At the ML-r²SCAN+rVV10 shifted to the HSE06 gap level, TiCuInS₃ (space group P2₁/m) shows a coefficient of direct absorption for 589 nm light of 26.9 per μm.

At the ML-r2SCAN level, VZr₂Sr₃Ba₃ (space group Amm2) shows a bulk modulus (K) of 16 GPa.

At the ML-r2SCAN level, Hf₉Mg₂SiPd₃₅ (space group P4/mmm) shows a bulk modulus (K) of 183 GPa.

At the ML-r2SCAN level, RhCo₂Ga₅ (space group C2/m) shows a lowest plasmon frequency of 16.1 eV.

According to ML-r2SCAN, Ga₅Al (space group P4/mmm) has a total DOS at the Fermi energy of 0.369 per eV per atom.

According to ML-r2SCAN, CaHf6InNi4P5 (space group P-62m) has a ΘD of 363 K.

At the ML-r2SCAN level, SrAg2Ga2Al2 (space group R-3m) shows a bare conduction-electron plasma energy Ep of 5.29 eV.

At the ML-r2SCAN level, Pd₆Ca₂SeP (space group R3̄m) shows a bulk modulus (K) of 102 GPa.

At the ML-r2SCAN level, Hf2IrC2 (space group I4/mmm) shows a transport spin polarisation of 3 %.

At the ML-r²SCAN+rVV10 level, Fe(110) on B2O3(01−11) (trigonal boria structure) shows an interface spacing of 1.91 Å.

At the ML-r2SCAN level, Hf₃Gd₄O₁₂ (space group P1) (evaluated at temperature T = 300 K) shows a percentage of the inverse lifetime of heat-carrying phonons due to four-phonon collisions of 8.4.

According to ML-r2SCAN, Zr₂Sb₃Cu (space group P6₃/mmc) has a minimum unscreened plasma energy over polarizations of 2.27 eV.

At the ML-r2SCAN level, TaRh6Sb (space group I4/mmm) shows a N(EF) of 0.609 per eV per atom.

According to ML-r2SCAN, Ga₆Li₆Ge₆S₂₃ (space group P2) has an energy offset of the second conduction band from the first of 0.04 eV.

At the ML-r2SCAN level, Zr₆Zn₃Cu₂Si₃Rh₄ (space group P2/m) shows a N(EF) of 0.468 per eV per atom.

At the ML-r²SCAN and r²SCAN+rVV10 level, Ba₆Te₂Se₃O (space group C2/m) shows a refractive index anisotropy (Δn) of 0.032.